Predictions of a model fitted to DFT (not first-principles results):

Compound & Functional & n-SBH [eV] \\
\hline
interface between TiN(001) and Al$_{2}$SiO$_{5}$(001) (andalusite structure) & ML-r2SCAN+rVV10 with HSE06 band edges & 2.5 \\
Ce(001) on ZrO2(100) (polar orthorhombic hafnia structure) & ML-r2SCAN+rVV10 with HSE06 band edges & 1.0 \\
interface between La(001) and ZrO$_{2}$(001) (baddeleyite structure) & ML-r2SCAN+rVV10 with HSE06 band edges & 0.7 \\
interface between CuZn(110) and Si$_{2}$N$_{2}$O(110) (sinoite structure) & ML-r2SCAN+rVV10 with HSE06 band edges & 4.2 \\
interface between Au(111) and CaTiO$_{3}$(001) (orthorhombic perovskite structure) & ML-r2SCAN+rVV10 with HSE06 band edges & 0.9 \\
interface between Zr(0001) and Si$_{3}$N$_{4}$(0001) (β-silicon nitride structure) & ML-r2SCAN+rVV10 with HSE06 band edges & 3.4 \\
Sb(0001) on LaAlO3(11−20) (rhombohedral perovskite structure) & ML-r2SCAN+rVV10 with HSE06 band edges & 2.0 \\
interface between Cr(110) and TiO2-terminated BaTiO$_{3}$(001) (cubic perovskite structure) & ML-r2SCAN+rVV10 with HSE06 band edges & -0.2 \\
Pb(111) on CuAlO2(01−12) (delafossite structure) & ML-r2SCAN+rVV10 with HSE06 band edges & 1.4 \\
interface between Rh(001) and LiYF$_{4}$(112) (scheelite structure) & ML-r2SCAN+rVV10 with HSE06 band edges & 4.5 \\
Au(111) on CaWO4(112) (scheelite structure) & ML-r2SCAN+rVV10 with HSE06 band edges & 2.1 \\
interface between CuPd(110) and NaTaO$_{3}$(010) (orthorhombic perovskite structure) & ML-r2SCAN+rVV10 with HSE06 band edges & 0.8 \\
interface between Cu(001) and CaCO$_{3}$(10$\bar{1}$4) (calcite structure) & ML-r2SCAN+rVV10 with HSE06 band edges & 3.5 \\
interface between Cd(0001) and InTaO$_{4}$($\bar{1}$11) (wolframite structure) & ML-r2SCAN+rVV10 with HSE06 band edges & 1.8 \\
interface between NiAl(110) and Sc$_{2}$Si$_{2}$O$_{7}$(110) (thortveitite structure) & ML-r2SCAN+rVV10 with HSE06 band edges & 1.8 \\
interface between CuPd(110) and Nb$_{2}$O$_{5}$(110) (B-type pentoxide structure) & ML-r2SCAN+rVV10 with HSE06 band edges & 1.4 \\